amorphous SiO2/HfO2 with a dipole layer of P oxide was studied in ML-r2SCAN (remark: a learned potential made the glass; this method failed a lab check; the HfO2 is largely crystalline), where its threshold voltage shift equals -0.478 V.
PdRhF7 (P21/c) was studied in ML-HSE06, where its estimated bandgap energy equals 1.69 eV.
amorphous Mg53La32Sc8Sb7 oxide was studied in an ML model of a learned potential, where its mass density ρ_m equals 4.57 g/cm³.
Within ML-r2SCAN with HSE06 band edges, the ScPd3/diamond(111) interface (remark: this method failed a lab check) is found to have an n-SBH of 4.15 eV.
the O4PbSr3(021) surface (P21/c) was studied in ML-r2SCAN, where its ionization potential (IP) equals 3.75 eV.
Within an ML model of a learned potential, melt-quenched amorphous GeTeSe (atomic ratio Ge:Te:Se = 28:28:44) is found to have a mass density ρ_m of 4.52 g/cm³.
Within ML-r2SCAN, the PtTe/6H-SiC(0001) interface is found to have an interfacial energy σ of 0.75 J m-2.
IrMg2Pm (I-4) was studied in ML-HSE06 (remark: 4f levels left out), where its estimated bandgap energy equals 0.00 eV.
β-Al0.25In0.25Ga1.5O3/β-Al1.25In0.5Ga0.25O3 on β-Al0.75Ga1.25O3(001) was studied in an ML model of a dielectric-dependent hybrid + spin-orbit coupling (remark: this method failed a lab check), where its valence band lineup (first layer measured from the second layer) equals 0.09 eV.
Within ML-r2SCAN, an amorphous SiO2/HfO2 gate stack with 50% Eu–50% Ho oxide dipole layer (remark: a learned potential made the glass; this method failed a lab check; the HfO2 is largely crystalline) is found to have a threshold voltage shift of -0.395 V.
Y2Ti3Mo5O24 (P-1) was studied in ML-HSE06, where its estimated bandgap energy equals 4.03 eV.
the ordered HgTe0.75Se0.25(110) surface (P-43m) was studied in ML-RPBE, where its H adsorption energy (RPBE) equals 0.78 eV.